Estimates, from a fitted model

# ML-estimated Young modulus [GPa]; ML-estimated bulk modulus B [gigapascals]; ML-estimated highest phonon frequency [cm-1]; ML-estimated Debye temperature θ_D [kelvins]
Pnma RbKO: 29.4, 28.8, 280, 220
V2PtC: 295, 255, 620, 450
Ti₀.₂₄V₀.₇₆C: 471, 273, 710, 940
Sr0.25Ba0.75HfSi3O9: 143, 115, 1100, 490
Zr₀.₃₉V₀.₆₁C: 432, 243, 710, 780
RhCu: 188, 191, 230, 360
SrSi₅.₁S₀.₉: 99, 68, 510, 430
cubic Co₀.₈₁Bi₀.₁₉ (#225): 131, 134, 240, 270
SnInPSe: 51, 39.8, 300, 200
Ga₂SrC₂: 194, 106, 650, 500
GdSb₅: 59, 46.6, 170, 190
Ni₃.₅₁Ge₀.₄₉C₀.₉₅: 179, 205, 670, 380
La2Ta3Sb3Cr8O30: 249, 181, 830, 530